Task: estimate the ML-r²SCAN result for BaSrOI2 (space group C2/m) (at 300 K).
Answer: lattice thermal conductivity without isotope scattering 0.85 W m-1 K-1

Task: estimate the ML-r2SCAN+rVV10 result for Br2O8PRe4 (space group P3_2) (temperature: 300).
Answer: lattice contribution to the thermal conductivity at 300 K (directional average, single isotope per element, r2SCAN + BTE) 2.40 W m-1 K-1

Task: estimate the ML-r²SCAN result for FeN2Sc (space group P3_121) (temperature: 300 K).
Answer: lattice thermal conductivity without isotope scattering 13.5 W m-1 K-1

Task: estimate the ML-r²SCAN result for lanthanum yttrium sulfide (LaYS3) (space group Pnma) (temperature: 300 K).
Answer: lattice thermal conductivity without isotope scattering 1.89 W m-1 K-1

Q: What does ML-r²SCAN give for O12PaSc3Ta2 (space group P-1)?
A: The lattice contribution to the thermal conductivity at 300 K (directional average, single isotope per element, r2SCAN + BTE) is 4.1 W m-1 K-1.

Task: estimate the ML-r²SCAN result for ScSrTe4Y (space group Pnma) (temperature: 300).
Answer: lattice contribution to the thermal conductivity at 300 K (directional average, single isotope per element, r2SCAN + BTE) 1.43 W m-1 K-1

Q: What does ML-r²SCAN give for Bi3O12PaTa2 (space group P-1)?
A: The lattice contribution to the thermal conductivity at 300 K (directional average, single isotope per element, r2SCAN + BTE) is 1.61 W m-1 K-1.

Task: estimate the ML-r²SCAN result for F8Sr2Zr (space group Pnma) (temperature: 300 K).
Answer: lattice thermal conductivity without isotope scattering 1.80 W m-1 K-1

Task: estimate the ML-r²SCAN result for As4CaSr3Zr (space group P-1).
Answer: lattice contribution to the thermal conductivity at 300 K (directional average, single isotope per element, r2SCAN + BTE) 1.44 W m-1 K-1

Q: What does ML-r²SCAN give for Pu3TaCu4O12 (space group Pmma)?
A: The lattice contribution to the thermal conductivity at 300 K (directional average, single isotope per element, r2SCAN + BTE) is 3.4 W m-1 K-1.

Q: What does ML-r2SCAN+rVV10 give for P2S7Ti (space group Fddd) (temperature: 300 K)?
A: The lattice thermal conductivity without isotope scattering is 2.33 W m-1 K-1.

Task: estimate the ML-r2SCAN+rVV10 result for NaNbRb2Se4 (space group Fddd) (temperature: 300).
Answer: lattice contribution to the thermal conductivity at 300 K (directional average, single isotope per element, r2SCAN + BTE) 0.36 W m-1 K-1

Task: estimate the ML-r2SCAN+rVV10 result for BrIRa3Sn (space group C2).
Answer: lattice contribution to the thermal conductivity at 300 K (directional average, single isotope per element, r2SCAN + BTE) 0.65 W m-1 K-1

Task: estimate the ML-r²SCAN result for rhodium vanadate (RhVO4) (space group Cmcm) (temperature: 300 K).
Answer: lattice thermal conductivity without isotope scattering 32.2 W m-1 K-1

Task: estimate the ML-r²SCAN result for Sr2ScGaO5 (space group P-1) (at 300 K).
Answer: lattice thermal conductivity without isotope scattering 3.6 W m-1 K-1

Task: estimate the ML-r2SCAN+rVV10 result for SrLi2CaP2 (space group Cc) (at 300 K).
Answer: lattice thermal conductivity without isotope scattering 2.79 W m-1 K-1